Estimates for ideal, clean interfaces

silver(III) oxide (010)/hexagonal gallium nitride (11-20) / ML-estimated r2SCAN+rVV10 / work of separation 2.73 J/m²
YZn(100)/nickel disilicide (110) / ML-estimated r2SCAN+rVV10 / work of separation 2.99 J/m²
Mn2Au(103)/discandium carbide (01-11) / ML-estimated r2SCAN+rVV10 / work of separation 2.84 J/m²
BaPd(010)/TiIr3(100) / ML-estimated r2SCAN+rVV10 / work of separation 2.18 J/m²
cobalt(0001)/calcite-type magnesium carbonate (10−14) interface / ML-estimated r2SCAN+rVV10 (remark: this method failed a lab check: a work of adhesion's change between two substrates) / work of separation 0.52 J/m²
YPt2(110)/cubic cadmium selenide (110) / ML-estimated r2SCAN+rVV10 (remark: this method failed a lab check: work of separation) / work of separation 1.54 J/m²
Im-3m Li(111) on Fm-3m PtIn2(111) / ML-estimated r2SCAN+rVV10 / work of separation 1.91 J/m²
Cu3Sn(100)/thulium(10-10) / ML-estimated r2SCAN+rVV10 / work of separation 2.82 J/m²